Surrogate-model predictions for real and hypothetical materials.

When amorphous Si50Mg42Ti8 oxynitride with 10% N is calculated with ML-r2SCAN (remark: a learned potential made the glass), the formation energy is -2.74 eV/atom. When the (112) surface of Zr2AuSb3 (P-4m2) is calculated with ML-r2SCAN, the surface energy is 0.96 J/m².